Estimates, from a fitted model

# ML-estimated work function [eV]; ML-estimated volume per atom [Å³]; ML-estimated highest phonon frequency [cm⁻¹]
LaB4.981Co0.879 is 3.36, 10.6, 964
RbBaScO3 is 2.69, 17.7, 587
Ba8S3 is 2.32, 49, 156
RbZr2S6 is 3.77, 26, 441
Hg0.75Cd0.25O is 5.27, 15.6, 637
Ni2Tl is 4.30, 14.0, 231
La0.74Yb0.26B6 is 2.72, 10.2, 1314
Lu0.8Ga0.2FeO3 (space group P6_3cm) is 4.70, 11.6, 719